Properties predicted by machine learning for possibly hypothetical materials.

ML-r2SCAN+rVV10 predicts that a P4/mcc TaTe$_4$(100)/P$\bar{3}$m1 Pr$_2$O$_2$Se(0001) junction (remark: this method failed a lab check) has a work per unit area to separate the interface into two free surfaces of 0.35 J/m². ML-r2SCAN predicts that the Zr$_3$Mn/a-Al$_2$O$_3$ interface (remark: a learned potential made the glass; this method failed a lab check) has an eWF of 3.65 eV.